Task: estimate the ML model of a dielectric-dependent hybrid+SOC result for the PbTiO3–La0.5Bi0.5ScO3 heterointerface on a (001) PrScO3 substrate (remark: this method failed a lab check).
Answer: electron barrier from the first layer into the second 1.2 eV

Task: estimate the ML-r2SCAN+rVV10 with HSE06 band edges result for a zinc-blende BN(110)/Rb2SnCl6(111) stack.
Answer: valence offset (film less substrate) 0.3 eV

Task: estimate the ML-r2SCAN+rVV10 result for As3Rb5Si (Pnma).
Answer: hole mass 3.1 m_e

Q: What does ML-DFT (r2SCAN) give for intermetallic RhPt3Bi4(10-13) (P-3m1)?
A: The work function is 4.3 eV.